Output of a DFT surrogate for known or invented materials (not first-principles results)

a-ZrO<sub>2</sub>-SrO (molar ratio 97:3)
functional: ML-r2SCAN+rVV10
remark: a learned potential made the glass
formation energy: -3.7 eV/atom

a-Ga<sub>2</sub>O<sub>3</sub>-Al<sub>2</sub>O<sub>3</sub>-Na<sub>2</sub>O (molar ratio 79:15:6)
functional: ML-r2SCAN+rVV10
remark: a learned potential made the glass
formation energy: -2.2 eV/atom

Fe<sub>66</sub>Hf<sub>17</sub>Ni<sub>17</sub> amorphous alloy
functional: ML-r2SCAN meta-GGA
remark: a learned potential made the glass
formation energy: 0.0 eV/atom

Ni<sub>86</sub>Ga<sub>8</sub>Hf<sub>6</sub> amorphous alloy
functional: ML-r2SCAN meta-GGA
remark: a learned potential made the glass
formation energy: -0.1 eV/atom

a-Si<sub>51</sub>Te<sub>49</sub>
functional: ML-r2SCAN+rVV10
remark: a learned potential made the glass
formation energy: 0.1 eV/atom

amorphous Si46La40Sr14 oxynitride with 80% N
functional: ML-r2SCAN+rVV10
remark: a learned potential made the glass
formation energy: -1.8 eV/atom

a-C<sub>52</sub>H<sub>48</sub> (density 1.536 g/cm³)
functional: ML-r2SCAN+rVV10
remark: a learned potential made the glass
formation energy: 0.1 eV/atom

amorphous As44P11Te37S8
functional: ML-r2SCAN+rVV10
remark: a learned potential made the glass
formation energy: 0.1 eV/atom